| Crystal | Symmetry | Theory | Result |
|---|---|---|---|
| CsRbCuBr₄ | No. 5 | ML-r²SCAN+rVV10 shifted to the HSE06 gap | threshold energy for direct absorption of 1 per micrometer 1.86 eV |
| Fr₂PO₃F | No. 62 | ML-r²SCAN | hole Fröhlich coupling constant 15.3 |